Estimated by a model fitted to DFT

cubic SrHg(111)/trigonal PtSe2(0001) / ML-r2SCAN+rVV10 / work of separation 1.1 J/m²